Calculated results with some random noise added

Compound, Case, Method, +2/+1 charge-state transition energy above the VBM [eV]
m-HfO2, Si on the Hf sublattice with the W-on-Hf substitution as its nearest neighbour, approximate HSE06, 3.22